At the ML-HSE06 level, amorphous Si37Ge28Se20Te15 (remark: a learned potential made the glass) shows a predicted gap without tail states of 1.67 eV.